Formula; Symmetry; Theory; High-frequency dielectric constant ε∞
BaGeS3; P21/c, monoclinic; ML-HSE06; 4.69